{"compound": "CeGa8Si35Pd7Rh", "space_group": "Pmmm", "method": "ML-r2SCAN", "ε_2 at 1.5 eV excluding the intraband (Drude) term": 21.8}
{"compound": "Ag4Zn5Al", "space_group": "No. 123", "method": "ML-r2SCAN", "ε_2 at 1.5 eV excluding the intraband (Drude) term": 22.1}
{"compound": "Mo3Au4Al7", "space_group": "No. 87", "method": "ML-r2SCAN", "ε_2 at 1.5 eV excluding the intraband (Drude) term": 18.0}
{"compound": "GdCeCd2As2O2", "space_group": "No. 139", "method": "ML-r2SCAN", "ε_2 at 1.5 eV excluding the intraband (Drude) term": 1.86}
{"compound": "Ta5Nb3", "space_group": "No. 10", "method": "ML-r2SCAN", "ε_2 at 1.5 eV excluding the intraband (Drude) term": 8.5}
{"compound": "Y3Sc5", "space_group": "No. 123", "method": "ML-r2SCAN", "ε_2 at 1.5 eV excluding the intraband (Drude) term": 19.4}
{"compound": "Cr2Pt6B", "space_group": "No. 225", "method": "ML-r2SCAN", "ε_2 at 1.5 eV excluding the intraband (Drude) term": 28.9}
{"compound": "Ca4Bi4Pd3F4", "space_group": "No. 115", "method": "ML-r2SCAN+rVV10", "ε_2 at 1.5 eV excluding the intraband (Drude) term": 4.75}